Q: What does ML-r²SCAN+U give for orthorhombic Bi₂MnO₈Sb [#65]?
A: The shear modulus is 61 GPa.

Task: estimate the ML-r²SCAN+rVV10 result for I-42d AgInSe2(103) on Fm-3m PbS(100) (remark: this method failed a lab check).
Answer: work per unit area to separate the interface into two free surfaces 0.5 J/m²

Q: What does ML-HSE06 + SOC give for the In₀.₂₅Ga₀.₇₅As₀.₁₈₇₅Sb₀.₈₁₂₅/In₀.₅Al₀.₅As₀.₈₁₂₅Sb₀.₁₈₇₅ interface (substrate: AlAs(001)) (remark: this method failed a lab check)?
A: The Ec(In₀.₅Al₀.₅As₀.₈₁₂₅Sb₀.₁₈₇₅) - Ec(In₀.₂₅Ga₀.₇₅As₀.₁₈₇₅Sb₀.₈₁₂₅) is 0.0 eV.

Q: What does ML-r²SCAN+rVV10 give for orthorhombic CuS₂ScSeSn [#63] (at T = 300 K)?
A: The isotopically pure lattice thermal conductivity is 1.4 W/(m K).

Task: estimate the ML model of a dielectric-dependent hybrid + SOC result for the KNbO₃/Pb₀.₅Ba₀.₅SnO₃ interface (substrate: BaSnO₃(001)) (remark: this method failed a lab check).
Answer: Ec(Ba₀.₅Pb₀.₅SnO₃) - Ec(KNbO₃) 0.0 eV

Task: estimate the ML-r²SCAN+rVV10 result for orthorhombic ZrGe₂(001) on tetragonal Zr₅Te₄(110) (remark: this method failed a lab check).
Answer: work per unit area to separate the interface into two free surfaces 1.3 J/m²

Task: estimate the ML-HSE06 + SOC result for the Al₀.₈₁₂₅In₀.₁₈₇₅As/Ga₀.₁₂₅Al₀.₈₇₅As interface (substrate: GaAs(001)) (remark: this method failed a lab check).
Answer: Ev(In₀.₁₈₇₅Al₀.₈₁₂₅As) - Ev(Al₀.₈₇₅Ga₀.₁₂₅As) 0.1 eV

Q: What does ML-HSE06 + SOC give for the Ga₀.₅₆₂₅Al₀.₄₃₇₅As/Ga₀.₅₆₂₅In₀.₄₃₇₅P interface (substrate: AlP₀.₈₁₂₅Sb₀.₁₈₇₅(001)) (remark: this method failed a lab check)?
A: The Ev(Al₀.₄₃₇₅Ga₀.₅₆₂₅As) - Ev(In₀.₄₃₇₅Ga₀.₅₆₂₅P) is 0.3 eV.

Q: What does ML-r²SCAN+rVV10 give for monoclinic As₃Pd₅ [#6]?
A: The predicted energy gap is 0.0 eV.

Task: estimate the ML-DFT-r2SCAN result for Pt₂Ge in contact with 6H-SiC(000-1).
Answer: interface energy per unit area 0.6 J/m²

Q: What does ML-r²SCAN+rVV10 give for a cubic CuNi₅Te₈(110) slab [#216]?
A: The E_vac − EF is 4.9 eV.

Q: What does ML-r²SCAN with HSE06 band edges give for Ca2In on AlP(001) (remark: this method failed a lab check)?
A: The n-SBH is 0.3 eV.

Q: What does an ML model of a dielectric-dependent hybrid + SOC give for the BaGe₀.₅Ti₀.₅O₃/Pb₀.₅Ba₀.₅SnO₃ interface (substrate: LaScO₃(001)) (remark: this method failed a lab check)?
A: The Ev(BaTi₀.₅Ge₀.₅O₃) - Ev(Ba₀.₅Pb₀.₅SnO₃) is 0.2 eV.

Task: estimate the ML-DFT-r2SCAN result for orthorhombic Ba₂F₅NaPdTe [#38].
Answer: enthalpy of formation -3.0 eV per atom

Q: What does an ML model of the study of a defect (r²SCAN+rVV10, against HSE06's band edges) give for the point defect P_S in rhombohedral RbS₂Y [#166] (remark: further charges may be stable)?
A: The defect formation energy at mid-gap under the most favorable growth conditions is 1.4 eV.

Q: What does ML-DFT-HSE06 give for a rhombohedral C₂CuN₂O₂(10-10) slab [#148] (from the bulk band edges)?
A: The E_vac − E_VBM is 8.1 eV.

Q: What does ML-r²SCAN+rVV10 with HSE06 band edges give for the calcite-structured MgCO₃(10−14)–CuAu(101) interface?
A: The n-SBH is 3.1 eV.

Q: What does ML-DFT-HSE06 give for the (010) surface of C5H10Ag2N4S2 [P2/c] (from the bulk band edges)?
A: The E_vac − E_VBM is 6.3 eV.

Task: estimate the ML-DFT-r2SCAN result for orthorhombic Ca₂HfO₄ [#55].
Answer: static k value 17

Task: estimate the ML model of the study of adsorption in HSE06+D4 (starting from r²SCAN's structures) result for a rhombohedral Ti₃Zn₂Zr₂(0001) slab [#166].
Answer: ΔE_ads of O (HSE06-D4) -3.0 eV

Task: estimate the ML-DFT-r2SCAN result for cubic IrO₈Pt₆ [#200].
Answer: bulk resistivity at room temperature 12 μΩ-cm

Task: estimate the ML-DFT-r2SCAN result for Mg3Ir2PbWO10 [R3].
Answer: shear modulus 68 GPa

Task: estimate the ML-r²SCAN+rVV10 result for 1L MoSi₂N₄/NbC(100).
Answer: unrelaxed interfacial cleavage energy 0.5 J/m²

Q: What does ML-DFT-r2SCAN give for AgMg31O32 [P4/mmm]?
A: The static k value is 10.

Q: What does ML-HSE06, on the structure from r²SCAN+rVV10 give for Bi2TeO2 [R-3m]?
A: The ion-clamped dielectric constant from the HSE06 hybrid functional is 13.

Q: What does ML-r²SCAN+rVV10 give for amorphous Ta₂O₅–TiO₂–ZrO₂–GeO₂ (28.2 mol% Ta₂O₅, 37.2 mol% TiO₂, 26.9 mol% ZrO₂, 7.7 mol% GeO₂) (remark: a learned potential made the glass)?
A: The formation energy E_f is -3.1 eV per atom.

Q: What does ML-r²SCAN+rVV10 give for HfSc3VBi5 [R3m]?
A: The plasma frequency is 2.1 eV.

Q: What does an ML model of a dielectric-dependent hybrid + SOC give for the β-Ga₁.₂₅Al₀.₇₅O₃/β-AlGa₀.₅In₀.₅O₃ interface (substrate: β-Al₀.₅Ga₁.₅O₃(001)) (remark: this method failed a lab check)?
A: The Ec(β-AlIn₀.₅Ga₀.₅O₃) - Ec(β-Al₀.₇₅Ga₁.₂₅O₃) is -0.6 eV.

Q: What does ML-DFT-r2SCAN give for a monoclinic BiO₆Ra₂Tm(10-1) slab [#14]?
A: The specific surface energy is 1.2 J/m².

Q: What does ML-DFT-r2SCAN give for a neutral P vacancy in KMgPO4·H2O [Pc] (P-rich)?
A: The formation enthalpy is 11.9 eV.

Task: estimate the ML-DFT-r2SCAN result for TiNi₂Ga in contact with SiGe(110).
Answer: interface energy per unit area 0.5 J/m²

Q: What does ML-DFT-r2SCAN give for tetragonal In₂O₆W [#136]?
A: The static k value is 26.